# ML estimates for possibly hypothetical materials (not calculations)

With ML-r²SCAN, we obtain for Sr5CaSmRh in #166 a shear modulus of 8.5 GPa.
With ML-r²SCAN+rVV10, we obtain for P63/mmc V2AlC(0001) on Imm2 Cu2GeTe3(010) (remark: this method failed a lab check) a work of separation of 2.77 J/m².
Calculations on the MoB/AlN(0001) interface with ML-r²SCAN with HSE06 band edges (remark: this method failed a lab check) yield an electron barrier of 2.79 eV.
Calculations on Fe70Co21P9 glass with ML-r²SCAN (remark: a learned potential made the glass) yield a formation energy of -0.01 eV/atom.
Calculations on HfGe2(021) with a Ti2O(01-11) overlayer with ML-r²SCAN+rVV10 (remark: this method failed a lab check) yield a work of separation of 2.61 J/m².
With ML-r²SCAN, we obtain for SrIn7Ni31SbMo16 in #156 a plasma frequency of 1.87 eV.
Calculations on the GeSn (Sn content 12.5%)/SiGe (Ge content 25%) heterojunction, coherently strained to (001)-oriented Si0.875Ge0.125 with ML-HSE06 + SOC (remark: this method failed a lab check) yield an electron barrier from the first layer into the second of -0.19 eV.
With ML-HSE06, we obtain for the (01-1) surface of Y2V2O7 in P-1 (from the bulk band edges) an ionization energy of 5.54 eV.